# Properties predicted by machine learning for materials that may not exist (not simulated directly)

ML-r2SCAN gives Ca5Ir3Pt2 [I213] a resistivity times mean free path of 35.4 ×10⁻¹⁶ Ω m².
ML-r2SCAN gives MgCuGa11 [C2/m] a resistivity times mean free path of 10.6 ×10⁻¹⁶ Ω m².
ML-r2SCAN predicts that YTh2Co9Si14 [P4/mbm] has a resistivity times mean free path of 23.5 ×10⁻¹⁶ Ω m².
ML-r2SCAN gives Er2Mn3B6 [Cmmm] a resistivity times mean free path of 29.2 ×10⁻¹⁶ Ω m².
ML-r2SCAN predicts that Sc4Pt2Ag [R-3m] has a resistivity times mean free path of 17.4 ×10⁻¹⁶ Ω m².
ML-r2SCAN gives Mg3MnIn4 [P4/mmm] a resistivity times mean free path of 12.4 ×10⁻¹⁶ Ω m².
ML-r2SCAN predicts that SmFe4P12 [Im-3] has a resistivity times mean free path of 41.3 ×10⁻¹⁶ Ω m².
ML-r2SCAN predicts that CaLaZn2Si6 [I4mm] has a resistivity times mean free path of 16.1 ×10⁻¹⁶ Ω m².
ML-r2SCAN predicts that P5Te4Se4 [C2/m] has a resistivity times mean free path of 61.9 ×10⁻¹⁶ Ω m².
ML-r2SCAN predicts that Ti3CdFe2N5 [C2/m] has a resistivity times mean free path of 27.8 ×10⁻¹⁶ Ω m².
ML-r2SCAN predicts that RhPd8Au2 [C2/m] has a resistivity times mean free path of 11.1 ×10⁻¹⁶ Ω m².
ML-r2SCAN gives La4VGa7Au8 [Cm] a resistivity times mean free path of 26.2 ×10⁻¹⁶ Ω m².